# ML estimates for materials that may not exist

compound  space group  method  electron effective mass [m_0]
Pb2FeI6  Pbcm, No. 57  ML-r2SCAN+U+rVV10  3.7
TiO(NO3)2 (titanium oxynitrate)  Cmc21, No. 36  ML-r2SCAN+rVV10  3.4
Sr2MnZrSe5  C2/c, No. 15  ML-r2SCAN+rVV10  0.54
BSF  P3m1, No. 156  ML-r2SCAN+rVV10  0.53
Y2ZnO4  Fd-3m, No. 227  ML-r²SCAN  0.41
Tl3AsSe3 (thallium arsenic selenide)  R3m, No. 160  ML-r2SCAN+rVV10  0.36
KNaHgTe2  I-4m2, No. 119  ML-r2SCAN+rVV10  0.127
UO2F2  R-3m  ML-r2SCAN+rVV10  32
BaZnCoF6  C2/c, No. 15  ML-r2SCAN+U  13.5
Sn12H13PO8  P-1, No. 2  ML-r2SCAN+rVV10  0.89
CsLiCeBr6  Cmm2, No. 35  ML-r2SCAN+rVV10  48
BiInSeTe2  P21/m, No. 11  ML-r2SCAN+rVV10  0.273